Properties predicted by machine learning for materials that may not exist

crystal & space group & system & functional & remark & result \\
\hline
Ag$_{2}$Mg$_{2}$SiO$_{5}$ & Ama2 & - & ML-HSE06 & - & electronic permittivity 3.34 \\
Cmce Ta3I7(110) on R-3 ZnGeO3(0001), fit 2 & - & - & ML-r²SCAN+rVV10 & this method failed a lab check & work of separation 0.25 J/m² \\
PrMnO4 & I41/amd & - & ML-r2SCAN & - & electron effective mass 3.7 electron masses \\
NbTeS in bilayer form & - & - & ML-r²SCAN+rVV10 & this method failed a lab check & work of separation 0.378 J/m² \\
non-crystalline Ta$_{2}$O$_{5}$-Al$_{2}$O$_{3}$-SiO$_{2}$-HfO$_{2}$ (20.7 mol% SiO$_{2}$, 12.9 mol% Al$_{2}$O$_{3}$ and 6.9 mol% HfO$_{2}$, balance Ta$_{2}$O$_{5}$) & - & - & ML-r2SCAN & a learned potential made the glass & static dielectric constant 13.6 \\
Mg$_{4}$Zr$_{2}$Ti$_{2}$Cu$_{4}$Se$_{11}$ & P6$_{3}$/mmc & - & ML-r2SCAN & - & plasma frequency 0.67 eV \\
Ca$_{5}$Fe$_{4}$TeS$_{12}$ & I2$_{1}$3 & - & ML-r²SCAN+rVV10 & - & electron effective mass 5.6 electron masses \\
non-crystalline Si$_{0.1}$Sb$_{0.9}$ & - & - & ML-r2SCAN & a learned potential made the glass & static dielectric constant 30.7 \\
BaMgGeS$_{4}$ & P2$_{1}$/m & point defect Bi$_\text{Ge}$ & ML-HSE06 & further charges may be stable & transition level above valence band (+1/0) 1.38 eV \\
Cu$_{3}$Au(111)/LaInO$_{3}$(001) & - & - & ML-r²SCAN+rVV10 & this method failed a lab check & work of separation 1.30 J/m² \\
(102)-oriented Ru$_{2}$VGa surface & P4/mmm & - & ML-r2SCAN & - & work function 4.79 eV \\
(001)-oriented K$_{4}$Cd$_{3}$Ge$_{3}$As$_{2}$P$_{10}$ surface & P4$_{1}$2$_{1}$2 & from the bulk band edges & ML-HSE06 & - & ionization energy 3.81 eV \\
(01$\bar{1}$1)-oriented SrZn$_{2}$As$_{2}$ surface & P$\bar{3}$m1 & - & ML-r2SCAN & - & ionization energy 3.79 eV \\
NiI$_{2}$ (nickel diiodide) & Pnnm & point defect Si$_\text{I}$ & ML-r²SCAN with HSE06 band edges & further charges may be stable & transition level above valence band (0/-1) 1.12 eV \\
La$_{14}$Th$_{2}$As$_{5}$H$_{4}$N$_{10}$ & P2$_{1}$/c & - & ML-r2SCAN & - & predicted band gap 0.31 eV \\
Be$_{2}$GeO$_{4}$ & I$\bar{4}$2m & - & ML-r2SCAN & - & static dielectric constant 6.6 \\
Ti$_{4}$O$_{5}$(100) (I4/m)/Ba$_{3}$As$_{14}$(010) (P2$_{1}$/c) & - & - & ML-r²SCAN+rVV10 with HSE06 band edges & this method failed a lab check & electron barrier 0.98 eV \\
In0.0625Ga0.9375As/ZnSe0.8125Te0.1875 on GaAs(110) & - & - & ML-HSE06+SOC & this method failed a lab check & hole barrier from the first layer into the second 0.61 eV \\
Sc$_{7}$V$_{2}$Ga$_{3}$Fe$_{6}$Ni$_{6}$ & P$\bar{1}$ & - & ML-r2SCAN & - & plasma frequency 1.78 eV \\
In$_{0.1875}$Ga$_{0.8125}$As$_{0.625}$Sb$_{0.375}$/In$_{x}$Al$_{1-x}$As (x = 0.25) heterojunction, coherently strained to (001)-oriented InP & - & - & ML-HSE06+SOC & this method failed a lab check & electron barrier from the first layer into the second 0.51 eV \\
SrMg$_{2}$Ga & P4/nmm & - & ML-r2SCAN & - & bulk modulus 34.9 GPa \\
Ni on diamond(110) & - & - & ML-r2SCAN & - & interface energy 3.66 J/m² \\
PbS$_{2}$ (lead(IV) sulfide) & C2/m & (110) face, from the bulk band edges & ML-HSE06 & - & ionization energy 5.49 eV \\
Zn$_{2}$Cd$_{5}$Te$_{3}$Se$_{4}$ & Amm2 & - & ML-r²SCAN+rVV10 & - & bulk modulus 50.4 GPa \\
(0001)-oriented SrHf$_{2}$ThMnS$_{8}$ surface & P$\bar{3}$1m & - & ML-r²SCAN+rVV10 & - & surface energy 0.52 J/m² \\
LiTaO$_{3}$ (lithium tantalate) & R3c & point defect O$_\text{i}$ & ML-HSE06 & further charges may be stable & transition level above valence band (+1/0) 1.60 eV \\
Ti$_{3}$SiC$_{2}$/Cd$_{2}$SeTe(001) interface & - & - & ML-r2SCAN & - & interface energy -1.31 J/m² \\
Ti2FeIr & Fm-3m & (111) surface & ML-r2SCAN & - & surface energy 2.43 J/m² \\
Ho4Bi2Se7S2 & P1 & (-112) surface & ML-r²SCAN+rVV10 & 4f levels left out & ionization energy 5.60 eV \\
CuZn$_{2}$AlTe$_{4}$ & I$\bar{4}$2m & for T = 300 K & ML-r²SCAN+rVV10 & - & isotopically pure lattice thermal conductivity 12.3 W/(m K) \\
Sc$_{6}$AgCu & I4/mmm & - & ML-r2SCAN & - & plasma frequency 2.38 eV \\
(010)-oriented Mg$_{2}$SnGeN$_{4}$ surface & Pc & - & ML-r2SCAN & - & ionization energy 5.01 eV \\